{"compound": "YAgSn", "space_group": "P63mc", "method": "ML-r²SCAN", "resistivity ρ at 300 K [uOhm cm]": 30.8}
{"compound": "Hf5Ge6", "space_group": "Cmmm", "method": "ML-r²SCAN", "resistivity ρ at 300 K [uOhm cm]": 42.0}
{"compound": "CuAg4", "space_group": "I4/m", "method": "ML-r²SCAN", "resistivity ρ at 300 K [uOhm cm]": 2.25}
{"compound": "Mn6FeCo2", "space_group": "Cmcm", "method": "ML-r²SCAN", "resistivity ρ at 300 K [uOhm cm]": 42.8}
{"compound": "Zn9Si4Ni8Te3", "space_group": "Fd-3m", "method": "ML-r²SCAN", "resistivity ρ at 300 K [uOhm cm]": 36.0}
{"compound": "Ti3ZnAl2", "space_group": "P-3m1", "method": "ML-GGA-PBEsol", "resistivity ρ at 300 K [uOhm cm]": 38.9}
{"compound": "Zn5Co", "space_group": "Cmmm", "method": "ML-r²SCAN", "resistivity ρ at 300 K [uOhm cm]": 14.4}
{"compound": "RuPd", "space_group": "P4/mmm", "method": "ML-GGA-PBEsol", "resistivity ρ at 300 K [uOhm cm]": 9.6}
{"compound": "Mo3B4", "space_group": "I4/mmm", "method": "ML-GGA-PBEsol", "resistivity ρ at 300 K [uOhm cm]": 16.2}
{"compound": "NiPdAuZn", "space_group": "F-43m", "method": "ML-r²SCAN", "resistivity ρ at 300 K [uOhm cm]": 6.5}
{"compound": "CuNi2CrO6", "space_group": "R3", "method": "ML-GGA-PBEsol", "resistivity ρ at 300 K [uOhm cm]": 79}
{"compound": "CaAg2Zn3", "space_group": "Cmcm", "method": "ML-r²SCAN", "resistivity ρ at 300 K [uOhm cm]": 19.0}